These calculated values have been blurred a little, so none is exact

According to approximate HSE06, the Mg_Ti-Y_Ti complex in anatase TiO2 (I41/amd) has a Fermi-level-dependent binding energy at mid-gap of -0.06 eV. At the approximate r2SCAN level, B migration by the interstitial mechanism in GaAs (F-43m) (zinc-blende, charge +1) shows an energy barrier for diffusion (excluding formation) (in all three dimensions) of 0.53 eV. At the approximate r2SCAN level, the interstitial Sn atom carrying total charge +2 in InP (F-43m) (zinc-blende) shows a hopping barrier for long-range diffusion (in all three dimensions) of 0.86 eV. At the approximate HSE06 level, a complex of a nitrogen atom occupying a silicon site and an extra, interstitial fluorine atom in diamond cubic Si (Fd-3m) shows a E_B (neutral) of 2.81 eV. According to approximate HSE06, the 1NN complex of Li on the Al sublattice with the H_i defect in wurtzite AlN (P63mc) has a binding energy of the -3 complex of -1.22 eV. According to approximate HSE06, C occupying one N site adjacent to interstitial O in β-Si3N4 has a fixed-charge binding energy for C_N(+1) + O_i(+1) → C_N–O_i(+2) of 2.79 eV. According to approximate HSE06, the H_i-H_i pair in wurtzite GaN has a E(+2/0) − E_VBM of 1.67 eV. At the approximate HSE06 level, substitutional N on the O sublattice in orthorhombic Si2N2O shows a location of ε(0/-1) above the valence band edge of 2.26 eV. According to approximate HSE06, a nearest-neighbor pair of a Sc_Hf substitution and N substituting for O in HfZrO4 (Pc) (an ordered alloy) has a ε(+2/+1) referenced to the valence band edge of 1.72 eV. At the approximate HSE06 level, a single N atom replacing O and a vacancy on the Zn sublattice on neighbouring sites in crystalline InGaZnO4, with Ga and Zn ordered in rows (remark: N_O–v_Zn can rearrange into a lower defect) shows a binding energy of the pair in charge state -2 of 0.32 eV. According to approximate HSE06, migration of interstitial Hf in SiGe (F-43m) (ordered zinc-blende, charge +1, unpaired electrons: 3) (remark: If the spin changes on the way, to 1 unpaired electrons, the barrier in r2SCAN could be as low as 1.88 eV; If the spin changes on the way, to 1 unpaired electrons, the barrier in HSE06 could be as low as 1.95 eV) has a migration barrier (in all three dimensions) of 1.69 eV. At the approximate HSE06 level, Nb at a Hf site paired with a N_i interstitial in monoclinic HfO2 (P21/c) (remark: Nb_Hf–N_i can rearrange into a lower defect; N_i can rearrange into a lower defect) shows an equilibrium binding energy at the host's own trapped hole's level of 0.1 eV.